Surrogate-model predictions

Q: What does estimated r2SCAN+rVV10 give for Im-3m Nb(100) on P63mc CdSe(11-20) (remark: this method failed a lab check: work of separation)?
A: The interfacial work of separation is 2.31 J/m².

Task: estimate the estimated r2SCAN+rVV10 result for hexagonal NbAu2(11-20) deposited on tetragonal AgAlSe2(110) (remark: this method failed a lab check: work of separation).
Answer: interfacial work of separation 1.69 J/m²

Task: estimate the estimated r2SCAN+rVV10 result for orthorhombic PdGe(101) deposited on hexagonal ZrNi3(0001).
Answer: interfacial work of separation 3.41 J/m²

Q: What does estimated r2SCAN+rVV10 give for P-62m Pd2Si(10-10) on P2/c ScNbO4(11-1) (remark: this method failed a lab check: work of separation)?
A: The interfacial work of separation is 1.39 J/m².

Q: What does estimated r2SCAN+rVV10 give for Pnma Ru4Si3(001) on I-42m Zr3GeO8(101) (remark: this method failed a lab check: work of separation)?
A: The interfacial work of separation is 1.91 J/m².

Task: estimate the estimated r2SCAN+rVV10 result for Zr(0001) on TaN(10−11) (ε-TaN structure) (remark: this method has passed no lab check, and failed one on pairs that react).
Answer: interfacial work of separation 4.38 J/m²

Task: estimate the estimated r2SCAN+rVV10 result for monoclinic Cu6Sn5(110) deposited on cubic FeRh(100).
Answer: interfacial work of separation 3.22 J/m²

Task: estimate the estimated r2SCAN+rVV10 result for tetragonal WB(001) deposited on cubic Pd13Te3(100).
Answer: interfacial work of separation 3.81 J/m²

Task: estimate the estimated r2SCAN+rVV10 result for tetragonal ZnCN2(100) deposited on orthorhombic Sr2Sn(001).
Answer: interfacial work of separation 1.59 J/m²

Task: estimate the estimated r2SCAN+rVV10 result for cubic YH2(110) deposited on orthorhombic Pd2B(010).
Answer: interfacial work of separation 2.42 J/m²

Q: What does estimated r2SCAN+rVV10 give for Al(001) on HfSi(111) (FeB structure) (remark: this method has passed no lab check, and failed one on pairs that react)?
A: The interfacial work of separation is 2.44 J/m².

Q: What does estimated r2SCAN+rVV10 give for cubic Nb3Au(100) deposited on cubic Pd(100)?
A: The interfacial work of separation is 4.86 J/m².